Properties predicted by machine learning for possibly hypothetical materials (not simulated directly):

## amorphous Al0.42Ca0.39Si0.19O1.4
ML-r2SCAN+rVV10 results
remark: a learned potential made the glass
density: 2.9 g/cm³

## amorphous Sn76In18Al6 oxide
ML-r2SCAN+rVV10 results
remark: a learned potential made the glass
density: 6.5 g/cm³

## amorphous Al0.58Zn0.42O1.29
ML-r2SCAN+rVV10 results
remark: a learned potential made the glass
density: 4.0 g/cm³

## amorphous Fe0.56B0.32P0.12
ML-r2SCAN results
remark: a learned potential made the glass
density: 6.6 g/cm³

## amorphous Ta0.73W0.15Ge0.12O2.51
ML-r2SCAN+rVV10 results
remark: a learned potential made the glass
density: 6.7 g/cm³

## amorphous Si68Mo32 oxynitride with 84% N
ML-r2SCAN+rVV10 results
remark: a learned potential made the glass
density: 4.0 g/cm³

## amorphous As0.41Si0.3Se0.29
ML-r2SCAN+rVV10 results
remark: a learned potential made the glass
density: 3.8 g/cm³

## amorphous Mg0.54Ti0.31Hf0.15
ML-r2SCAN results
remark: a learned potential made the glass
density: 4.3 g/cm³

## amorphous Ta0.51Hf0.29W0.2
ML-r2SCAN results
remark: a learned potential made the glass
density: 15.4 g/cm³

## amorphous Sn0.51Al0.28W0.14Ta0.07O2.04
ML-r2SCAN+rVV10 results
remark: a learned potential made the glass
density: 6.0 g/cm³

## amorphous Ti0.46Zr0.28La0.26O1.87
ML-r2SCAN+rVV10 results
remark: a learned potential made the glass
density: 5.1 g/cm³

## amorphous Fe0.71Ti0.17Zr0.12
ML-r2SCAN results
remark: a learned potential made the glass
density: 7.0 g/cm³

## amorphous Fe0.72Co0.2B0.08
ML-r2SCAN results
remark: a learned potential made the glass
density: 7.7 g/cm³

## amorphous Te0.43Ga0.32As0.25
ML-r2SCAN+rVV10 results
remark: a learned potential made the glass
density: 5.3 g/cm³

## amorphous In0.66Ga0.21Ge0.13O1.56
ML-r2SCAN+rVV10 results
remark: a learned potential made the glass
density: 6.3 g/cm³

## zirconium-yttrium-boron glass (61 at.% Zr, 17 at.% Y and 22 at.% B)
ML-r2SCAN results
remark: a learned potential made the glass
density: 5.8 g/cm³